Predictions of a model fitted to DFT for real and hypothetical materials.

Zr3In (space group No. 194); ML-r2SCAN; predicted E_gap: 0.00 eV
Fm-3m Pd(111) on P212121 GeF2(101); ML-r2SCAN+rVV10 with HSE06 band edges (remark: this method failed a lab check); Schottky barrier to the conduction band: 2.81 eV
tetragonal ditantalum boride (101) on top of orthorhombic barium germanate (001); ML-r2SCAN+rVV10 (remark: this method failed a lab check); work of separation W_sep: 1.58 J m-2
55.6Nb2O5-41.3ZrO2-3.2Y2O3 glass (mol%); ML-r2SCAN+rVV10 (remark: a learned potential made the glass); formation energy per atom (E_form): -3.08 eV/atom
TiSi2TeSe5 (space group No. 186); ML-r2SCAN+rVV10; E_f: -0.61 eV/atom
Zr2Fe3Ir (space group P63/mmc), (20-21) surface; ML-r2SCAN; surface formation energy: 2.38 J m-2
HfSnO4 (space group No. 141), neutral V_{Sn} defect, Sn-rich regime; ML-r2SCAN; defect formation enthalpy ΔHf: 9.61 eV
rhodium(111)/Hf-terminated aluminium diboride-structured hafnium diboride (0001) interface; ML-r2SCAN+rVV10 (remark: this method failed a lab check); work of separation W_sep: 6.14 J m-2
zinc sulfide/Al0.6875Ga0.3125As heterostructure (substrate: GaAs(001)); ML-HSE06 + SOC (remark: this method failed a lab check); conduction-band offset (Al0.6875Ga0.3125As minus ZnS): 0.27 eV
LuSeCl (space group No. 59); ML-r2SCAN+rVV10 (remark: without LO-TO splitting); highest-frequency Γ mode without LO–TO splitting: 252 cm-1
Rb2CaO2 (space group No. 122), F_{O} defect; ML-HSE06 (remark: further charges may be stable); trap level Et − Ev (+/0): 3.68 eV
Mn2HSBr (space group No. 107); ML-r2SCAN+rVV10; E_f: -0.76 eV/atom